Neural-network predictions for known or invented materials (not calculations)

We ran ML-r²SCAN on Zr$_{2}$CaAl$_{9}$ in P4/mmm and found that its 12 component of the elastic stiffness tensor in Voigt notation is 48 GPa.
When InCoSbO6 in C2/c is calculated with ML-r²SCAN+U, the 12 component of the elastic stiffness tensor in Voigt notation is 146 GPa.
When Zr3In2Mg in P4/mmm is calculated with ML-r²SCAN, the 12 component of the elastic stiffness tensor in Voigt notation is 48 GPa.
We ran ML-r²SCAN on Pd$_{2}$Rh$_{3}$Ga in P4/mmm and found that its 12 component of the elastic stiffness tensor in Voigt notation is 156 GPa.
We ran ML-r²SCAN on BaPd$_{4}$Bi$_{2}$ in I4/mcm and found that its 12 component of the elastic stiffness tensor in Voigt notation is 68 GPa.
When Cd$_{4}$TeSe$_{2}$S in I-42m is calculated with ML-r²SCAN+rVV10 and r²SCAN, the 12 component of the elastic stiffness tensor in Voigt notation is 46 GPa.
When ZnAl$_{3}$ZrN$_{5}$ in P2$_{1}$ is calculated with ML-r²SCAN, the 12 component of the elastic stiffness tensor in Voigt notation is 130 GPa.
We ran ML-r²SCAN on Y$_{3}$Sn$_{3}$PRh$_{6}$Pb in Cmmm and found that its 12 component of the elastic stiffness tensor in Voigt notation is 93 GPa.
When V$_{5}$Pt$_{4}$Ni in P4/mmm is calculated with ML-r²SCAN, the 12 component of the elastic stiffness tensor in Voigt notation is 41 GPa.
When Nd3SnN in Pm-3m is calculated with ML-r²SCAN+rVV10, the 12 component of the elastic stiffness tensor in Voigt notation is 44 GPa.
We ran ML-r²SCAN on AlTi3VSe8 in R3m and found that its 12 component of the elastic stiffness tensor in Voigt notation is 34 GPa.
When LaPd2In3 in P6/mmm is calculated with ML-r²SCAN, the 12 component of the elastic stiffness tensor in Voigt notation is 64 GPa.
We ran ML-r²SCAN on Y$_{2}$NiSiGe$_{2}$ in Pmc2$_{1}$ and found that its 12 component of the elastic stiffness tensor in Voigt notation is 71 GPa.
When C24H20Br2O6 in P-1 is calculated with ML-r²SCAN+rVV10 and r²SCAN, the 12 component of the elastic stiffness tensor in Voigt notation is 9 GPa.
We ran ML-r²SCAN on Sc2Ni3AuGe4 in P-62m and found that its 12 component of the elastic stiffness tensor in Voigt notation is 99 GPa.
We ran ML-r²SCAN on V2Fe2Ge3B3Mo4Ir4 in P1 and found that its 12 component of the elastic stiffness tensor in Voigt notation is 171 GPa.
When Ba$_{2}$AuS$_{3}$ in Immm is calculated with ML-r²SCAN, the 12 component of the elastic stiffness tensor in Voigt notation is 27 GPa.
When CaYIn$_{4}$Ga$_{12}$Pt$_{4}$ in P4/mbm is calculated with ML-r²SCAN, the 12 component of the elastic stiffness tensor in Voigt notation is 62 GPa.
We ran ML-r²SCAN on copper metaborate in Imma, No. 74 and found that its 12 component of the elastic stiffness tensor in Voigt notation is 90 GPa.
When BaMnBe$_{3}$O$_{5}$ in P4/mmm is calculated with ML-r²SCAN+U, the 12 component of the elastic stiffness tensor in Voigt notation is 123 GPa.
When Ti$_{3}$Mn$_{2}$Pt in P4/mmm is calculated with ML-r²SCAN, the 12 component of the elastic stiffness tensor in Voigt notation is 118 GPa.
When Eu$_{2}$YCu$_{2}$CoO$_{7}$ in Pmmm is calculated with ML-r²SCAN+U, the 12 component of the elastic stiffness tensor in Voigt notation is 104 GPa.
When BeSrMgP$_{2}$ in Cmc2$_{1}$ is calculated with ML-r²SCAN+rVV10, the 12 component of the elastic stiffness tensor in Voigt notation is 34 GPa.
When CuGe$_{64}$ in R-3m is calculated with ML-r²SCAN, the 12 component of the elastic stiffness tensor in Voigt notation is 46 GPa.